A fitted model's guesses for materials that may not exist (not simulated directly)

## RbAs3O8 in P-3
ML-DFT-HSE06 results
predicted min. direct gap: 4.8 eV

## Ag4Zn3(AsO4)3Cl in P-43n, cubic
ML-DFT-HSE06 results
predicted min. direct gap: 2.9 eV